1. Ba3LaCuAs4 (P2/c), (111) surface: ML-r2SCAN meta-GGA ionization potential 3.10 eV
2. tetragonal F₇K₃Si (P4/mbm, No. 127), (210) surface plane: ML-r2SCAN+rVV10 ionization potential 6.62 eV